ML-r2SCAN+rVV10 predicts that CoBr2F8 [P-1] has an E(VB) − E(VB−1) in the spin channel of the valence-band maximum of 0.106 eV.

ML-r2SCAN+rVV10 predicts that EuHAt [P4/nmm, tetragonal] has an E(VB) − E(VB−1) in the spin channel of the valence-band maximum of 0.000 eV.

ML-r2SCAN+U+rVV10 predicts that NpCr3SiI6F6 [P-4, tetragonal] has an E(VB) − E(VB−1) in the spin channel of the valence-band maximum of 0.054 eV.

ML-r2SCAN+U+rVV10 gives RbLi4Mn3Br11 [P4/n, tetragonal] an E(VB) − E(VB−1) in the spin channel of the valence-band maximum of 0.008 eV.

ML-r2SCAN+U gives Ni2Sc2O5 [Cmcm] an E(VB) − E(VB−1) in the spin channel of the valence-band maximum of 0.012 eV.

ML-r2SCAN+U predicts that LiV3CrNiO9 [Imma] has an E(VB) − E(VB−1) in the spin channel of the valence-band maximum of 0.008 eV.

ML-r2SCAN+U+rVV10 gives FeMoBr6 [P-31c, trigonal] an E(VB) − E(VB−1) in the spin channel of the valence-band maximum of 0.003 eV.

ML-r2SCAN+U predicts that LiMn3InAsO9 [Cm, monoclinic] has an E(VB) − E(VB−1) in the spin channel of the valence-band maximum of 0.285 eV.